Rough figures, taken from calculations and perturbed at random

baddeleyite-type HfO2, one H atom in an interstitial position immediately neighbouring the La_Hf substitutional defect
functional: approximate HSE06
0/-2 thermodynamic level (from VBM): 4.15 eV